Ta2AlC on diamond(001); ML-r²SCAN with HSE06 band edges (remark: this method failed a lab check); n-type Schottky barrier height: 3.91 eV
Sc₂Co₃Bi₂ (P4/mmm, #123); ML-r2SCAN; estimated band-gap energy: 0.00 eV
amorphous TiO₂–HfO₂–ZrO₂ (72 mol% TiO₂, 20 mol% HfO₂, 8 mol% ZrO₂); ML-r²SCAN with HSE06's shift (remark: a learned potential made the glass; this method failed a lab check); estimated optical band gap Eg from the Tauc plot: 4.10 eV
amorphous Hf₀.₃₈Si₀.₃₆Zr₀.₁₅Y₀.₁₁O₀.₈N₀.₇₇; ML-r²SCAN+rVV10 (remark: a learned potential made the glass); formation energy relative to the pure elements: -2.46 eV atom⁻¹
Ca dissolved in Pd at 800 K; ML-r2SCAN; free energy of solute segregation to grain boundaries: -0.51 eV
BaAlBO4 (R3), B vacancy, in the growth that favours it most; ML-r²SCAN with HSE06 band edges (remark: further charges may be stable); E_form (EF at midgap): 3.11 eV
amorphous Ga₂O₃–SiO₂ (68.1 mol% Ga₂O₃, 31.9 mol% SiO₂); ML-r²SCAN+rVV10 (remark: a learned potential made the glass); E-modulus: 99 GPa
Li₃Lu₃W₂O₁₂ (Ia-3d, #230); ML-r2SCAN; estimated band-gap energy: 3.57 eV
Ba₃ZnF₈ (I4/mmm, #139); ML-HSE06; electronic part of the relative permittivity (εel): 2.26
crystalline PtRu on top of amorphous HfO₂, with 2 O/nm² at the interface; ML-r2SCAN (remark: a learned potential made the glass; this method failed a lab check); effective work function: 5.25 eV
Ga₃AlN₄ (Pm, #6), O on the N site (O_N); ML-HSE06 (remark: further charges may be stable); acceptor level (0/-) above Ev: 3.84 eV
amorphous MgO–SiO₂–Y₂O₃ (48.4 mol% MgO, 46.3 mol% SiO₂, 5.3 mol% Y₂O₃); an ML model of a learned potential; mass density (ρ): 2.98 g/cm^3
Ca2PdN2 (P-3m1); ML-HSE06; electronic part of the relative permittivity (εel): 7.92
amorphous In₅₇Sb₁₂Te₃₁ (at.%); ML-r²SCAN+rVV10 (remark: a learned potential made the glass); E-modulus: 34.4 GPa
amorphous Sb18Si5Se65Te12; ML-r²SCAN+D3 (remark: a learned potential made the glass); energy of formation (E_form): -0.10 eV atom⁻¹
AsNi2O4 (I41/a); ML-r²SCAN+U; electron band mass: 1.59 mₑ
ZnAl2O4 (Pna21), (110) surface; ML-r2SCAN; ionization potential: 6.34 eV
TaRuAs (F-43m, #216), Sn on the As site (Sn_As), at the allowed chemical potentials that minimize its formation energy; ML-r²SCAN with HSE06 band edges (remark: further charges may be stable); E_form (EF at midgap): 0.48 eV
amorphous Pd₅₃Ge₂₁Se₂₆ (at.%); ML-r²SCAN with HSE06's shift (remark: a learned potential made the glass; this method failed a lab check); estimated optical band gap Eg from the Tauc plot: 2.04 eV
AgSbS2 (C2/c); ML-r2SCAN; formation energy: -0.26 eV atom⁻¹
BaCaCr₂O₈ (P-3m1, #164); ML-HSE06; estimated band-gap energy: 4.17 eV
amorphous Sc1O1.29N0.14 on InP; ML-r²SCAN with hybrid band edges (remark: a learned potential made the glass; this method failed a lab check); conduction band offset (Sc₁O₁.₂₉N₀.₁₄ relative to InP): 2.38 eV
Cs₃BaBiZrTe₃(111) surface (P2₁/c, #14); ML-r2SCAN; ionization potential: 3.21 eV
SnIrTe₄ (C2/m, #12); ML-r²SCAN+rVV10; formation energy: -0.23 eV atom⁻¹